# Neural-network predictions (not first-principles results)

formula, space group, theory, predicted bandgap energy [eV]
Cs₃BeZn₂P₃, P6₃/mmc, ML-HSE06, 1.44
B₁₄H₁₄F₆As₂O₆S₂, P-1, ML-HSE06, 4.98
Y₅ScN₆, P-1, ML-HSE06, 1.11
Ru₂PtS₄, Fd-3m, ML-HSE06, 0.00
SrIr₄PdAs₂, P4/mmm, ML-HSE06, 0.00
C₁₂H₁₂N₂O₅Se, P-1, ML-HSE06, 3.16
Al₆BSbSe₁₂, P-1, ML-G0W0 with spin-orbit coupling, 3.31
LiSnGeO5, P21/c, ML-HSE06, 3.70
Ba2CrO4, I4/mmm, ML-GW (G0W0 from r2SCAN), 1.41
SrCaAuSb, F-43m, ML-HSE06, 0.59
Sr6Zr15Ga6Bi11, I4/mcm, ML-HSE06, 0.00
Na2LiRhH4, Cmcm, ML-HSE06, 1.31